Estimated by a model fitted to DFT

Q: What does ML-estimated r2SCAN+rVV10 give for Pm-3m YbIn(111) on Pm-3m YAg(110)?
A: The work of separation per unit area is 2.06 J m-2.

Task: estimate the ML-estimated r2SCAN+rVV10 result for a film of orthorhombic FeAl3Si2(110) on cubic Mo(110).
Answer: work of separation per unit area 4.16 J m-2

Q: What does ML-estimated r2SCAN+rVV10 give for Fm-3m Ag(111) on Pm-3n Mo3Ga(100)?
A: The work of separation per unit area is 2.78 J m-2.

Task: estimate the ML-estimated r2SCAN+rVV10 result for Pnma CoB(001) on P6/mmm YCu5(10-10).
Answer: work of separation per unit area 3.85 J m-2

Task: estimate the ML-estimated r2SCAN+rVV10 result for P63/mmc Ti(0001) on P-3m1 CaMg2Sb2(0001) (remark: this method failed a lab check: work of separation).
Answer: work of separation per unit area 1.98 J m-2

Task: estimate the ML-estimated r2SCAN+rVV10 result for a film of cubic Cu3Au(111) on cubic NdCd(110).
Answer: work of separation per unit area 2.44 J m-2

Q: What does ML-estimated r2SCAN+rVV10 give for Pm-3m SrMg(100) on Pm-3m Fe4N(100)?
A: The work of separation per unit area is 2.51 J m-2.

Task: estimate the ML-estimated r2SCAN+rVV10 result for a film of cubic LaMg2(110) on cubic Th(111).
Answer: work of separation per unit area 1.78 J m-2

Q: What does ML-estimated r2SCAN+rVV10 give for a film of tetragonal CuAu(101) on hexagonal Zr(10-11)?
A: The work of separation per unit area is 3.52 J m-2.

Q: What does ML-estimated r2SCAN+rVV10 give for the GaN(10−10)–Cr(110) interface (remark: this method failed its lab check)?
A: The interface separation energy is 2.98 J m-2.

Q: What does ML-estimated r2SCAN+rVV10 give for Pm-3m Ni3Si(110) on Fm-3m Pt(111)?
A: The work of separation per unit area is 4.53 J m-2.

Q: What does ML-estimated r2SCAN+rVV10 give for a film of cubic Cu(110) on trigonal La2O3(0001) (remark: this method failed a lab check: work of separation)?
A: The work of separation per unit area is 1.25 J m-2.

Q: What does ML-estimated r2SCAN+rVV10 give for a film of cubic Cu(111) on cubic YZn(100)?
A: The work of separation per unit area is 2.97 J m-2.

Task: estimate the ML-estimated r2SCAN+rVV10 result for a film of cubic VN(100) on tetragonal SmSF(001) (remark: this method failed a lab check: work of separation).
Answer: work of separation per unit area 0.86 J m-2

Task: estimate the ML-estimated r2SCAN+rVV10 result for Fm-3m PrH2(111) on Pm-3m SrMg(110).
Answer: work of separation per unit area 0.94 J m-2

Task: estimate the ML-estimated r2SCAN+rVV10 result for a film of tetragonal TaRu(101) on cubic YPt3(100).
Answer: work of separation per unit area 4.97 J m-2